Throughout this document, values are a machine-learned model's estimates of what the named functional would produce, not calculations or measurements. Some random noise has been added.

What does ML-estimated HSE06 give for the incremental binding energy (separate cluster and interstitial minus the combined complex, all neutral) of H at an interstitial site bound to a complex of one vacancy and four B on adjoining lattice sites in germanium? about 2.8 eV.
This section concerns a single Au atom replacing Ge immediately neighbouring the H-on-Ge substitution in Ge (Fd-3m), whose pair stabilization energy (energy saved by combining two neutral defects into a neutral complex) in ML-estimated HSE06 is about 1.6 eV.
For reference, the ML-estimated HSE06 total binding energy (energy released on assembling the neutral cluster from isolated neutral defects) for a cluster of two C and two Al substituted next to a vacancy in Ge (Fd-3m) is about 0.6 eV.
The neutral-state binding energy obtained with ML-estimated HSE06 for a defect pair in SiGe (F-43m) with Cd occupying one Ge site next to the B interstitial is about 1.7 eV.
This section concerns the nearest-neighbour pair of an interstitial Cu atom and the P-on-Si substitution in silicon, whose pair stabilization energy (energy saved by combining two neutral defects into a neutral complex) in ML-estimated HSE06 is about 0.26 eV.
We report the ML-estimated HSE06 pair stabilization energy (energy saved by combining two neutral defects into a neutral complex) for an interstitial Ta atom with a single Sc interstitial as its nearest neighbour in SiGe, ordered as zinc blende (the real alloy is random) as 1.5 eV.
The ML-estimated HSE06 value of the interstitial trapping energy for the defect in Ge (Fd-3m) made by adding the Cu_i defect to the dopant-decorated vacancy Be2V (remark: all defects neutral) is 2.7 eV.
ML-estimated HSE06 defect-pair binding energy (all species neutral, positive for attraction) for an extra B atom between lattice sites and one Ba atom in place of a host Si atom in adjacent positions in the silicon lattice: about 3.3 eV.
The value we adopt for the ML-estimated HSE06 defect-defect binding energy of a complex of an interstitial Ta atom and Mg at a site normally held by Si at nearest-neighbour separation in silicon (remark: all defects neutral) is 2.1 eV.
In the case of Hf on a host lattice site and a single Cl interstitial in adjacent positions in the Si lattice, the neutral-pair binding energy (positive when the pair is more stable than its separate neutral parts) from ML-estimated HSE06 is 2.5 eV.
The entry for a defect pair in SiGe (F-43m) with substitutional Re on the Ge site next to the Si monovacancy records the ML-estimated HSE06 association energy (energy released on pairing, with all species neutral) as 1.8 eV.
Property: interstitial trapping energy; system: the defect in silicon made by adding one Ta atom in an interstitial position to a vacancy with two Bi on neighbouring lattice sites (remark: all defects neutral); ML-estimated HSE06 value: 1.84 eV.
